Crystal  Space group  Theory  R at λ = 633 nm [%]
BaIrCuGa5  Imm2  ML-r²SCAN  63.8
CoPd2Te6  C2/m  ML-r2SCAN+rVV10  60.1
Sr2Pt4ZnIn3  I-42m  ML-r²SCAN  65.1
CaSr6Mg2  C2/m  ML-r²SCAN  71.0
Ba2LaCu2  P4/mbm  ML-r²SCAN  56.5
Sc4La3Sn  R-3m  ML-r²SCAN  59.0
ThSc4Sb4Se4N3  Cmcm  ML-r2SCAN+rVV10  40.0
MgPd9N2  P-4  ML-r²SCAN  56.9
La2Ga3CuPd2  Immm  ML-r²SCAN  57.9
Ba3ZnAg2In3  P-62m  ML-r²SCAN  57.4
FeAgTi2  P4/mmm  ML-r²SCAN  53.1
Tb4Mg3Ti  P4/mmm  ML-r²SCAN  54.7
ZrNiB  Pnma  ML-r²SCAN  53.0
Nb2TaPd9  P4/mmm  ML-r²SCAN  59.3
Pa2GaC2  P-31m  ML-r²SCAN  48.1
Hf2Al3In6P2Pt25  P4/mmm  ML-r²SCAN  61.0
ScIn2Ga9  P4/mmm  ML-r²SCAN  83.3
YCu5Al7  Imm2  ML-r²SCAN  60.0
Y5Ni  Cmmm  ML-r²SCAN  52.3
Y5AuAl19  I4mm  ML-r²SCAN  63.4
Sc10SbTe5PtS3  R-3m  ML-r2SCAN+rVV10  34.6
Li5Ti12Mn2Cu5  Cm  ML-r²SCAN  56.0
PtCu3Au4  C2/m  ML-r²SCAN  66.0
BBe2  P63/mmc  ML-r²SCAN  62.6